Estimates for ideal, clean interfaces

Calculations on hexagonal Mo2GaC(0001) deposited on hexagonal Tc(0001) with ML-estimated r2SCAN+rVV10 yield a work of separation of 5.5 J/m2. Calculations on orthorhombic Ni2Si(001) deposited on cubic Sc4C3(110) with ML-estimated r2SCAN+rVV10 (remark: this method failed a lab check: work of separation) yield a work of separation of 3.4 J/m2.